At the ML model of the study of a defect (r²SCAN, against HSE06's band edges) level, Co on Y's site in Ba3Y2O6 (I4/mmm) (remark: further charges may be stable) shows a formation energy of the defect with the Fermi level at mid-gap, under growth conditions that favour it of 0.58 eV.
At the ML-r²SCAN+rVV10 with HSE06 band edges level, interstitial H in Mg2CdZn2Te5 (I-4m2) (in the growth that favours it most) (remark: further charges may be stable) shows a formation energy with the Fermi level at midgap of 1.88 eV.
According to ML-r²SCAN with HSE06 band edges, an O_i center in Ga2BaGe2O8 (P2_1/c) (in the growth that favours it most) (remark: further charges may be stable) has a formation energy with the Fermi level at midgap of 2.76 eV.
According to ML-r²SCAN with HSE06 band edges, a C_Te center in Zn7Dy5CsTe7S8 (C2/c) (in the growth that favours it most) (remark: further charges may be stable) has a formation energy with the Fermi level at midgap of 3.69 eV.